Machine-learning estimates, not calculations

ML-predicted HSE06 predicts that the F_O-Sn_Al pair in sapphire (Al2O3) has a reaction energy gain for F_O(+1) + Sn_Al(-1) → F_O–Sn_Al(0) of 1.39 eV.